| compound | method | remark | unrelaxed work of adhesion [J/m2] |
|---|---|---|---|
| crystalline Zr3Tl–a-ZrO2 interface, interfacial oxygen 7 nm⁻² | ML-r2SCAN | a learned potential made the glass | 3.45 |
| Ir3La–a-SiO2 interface | ML-r2SCAN | a learned potential made the glass | 1.39 |
| IrIn–a-HfSiO4 interface | ML-r2SCAN | a learned potential made the glass | 0.44 |
| crystalline HfAlC2 on amorphous ZrO2 | ML-r2SCAN | a learned potential made the glass | 3.66 |
| Hf3W–a-HfO2 interface | ML-r2SCAN | a learned potential made the glass | 3.78 |
| V3Os–a-HfO2 interface, interfacial oxygen 7 nm⁻² | ML-r2SCAN | a learned potential made the glass | 3.44 |
| crystalline Hf3V–a-ZrO2 interface | ML-r2SCAN | a learned potential made the glass | 4.74 |
| crystalline Ir3W–a-ZrO2 interface, interfacial oxygen 7 nm⁻² | ML-r2SCAN | a learned potential made the glass | 2.38 |
| crystalline Hf3WC4 on amorphous Al2O3 with 4.5 O/nm² between them | ML-r2SCAN | a learned potential made the glass | 2.74 |
| crystalline Mn–a-Al2O3 interface, interfacial oxygen 4.5 nm⁻² | ML-r2SCAN | a learned potential made the glass | 1.87 |
| crystalline HfYC2–a-Al2O3 interface, interfacial oxygen 4.5 nm⁻² | ML-r2SCAN | a learned potential made the glass | 2.90 |
| MnGa–a-Al2O3 interface | ML-r2SCAN | a learned potential made the glass | 0.59 |
| largely disordered CaIn–a-ZrO2 interface | ML-r2SCAN | a learned potential made the glass | 3.16 |
| AuTa–a-HfSiO4 interface | ML-r2SCAN | a learned potential made the glass | 0.60 |
| TaBe–a-Al2O3 interface | ML-r2SCAN | a learned potential made the glass | 2.83 |
| crystalline Hf3Tl–a-ZrO2 interface | ML-r2SCAN | a learned potential made the glass | 4.12 |
| Mg3Ti on amorphous HfO2 | ML-r2SCAN | a learned potential made the glass | 2.04 |
| Ga3Ti–a-HfO2 interface | ML-r2SCAN | a learned potential made the glass | 1.18 |
| crystalline ZnNiC2–a-HfO2 interface, interfacial oxygen 7 nm⁻² | ML-r2SCAN | a learned potential made the glass | 2.90 |
| crystalline TaCo–a-Al2O3 interface | ML-r2SCAN | a learned potential made the glass | 3.14 |
| Hf3Ca–a-SiO2 interface | ML-r2SCAN | a learned potential made the glass | 2.73 |
| crystalline PdC–a-Al2O3 interface | ML-r2SCAN | a learned potential made the glass | 1.30 |
| Ca3Ti–a-ZrO2 interface | ML-r2SCAN | a learned potential made the glass | 3.68 |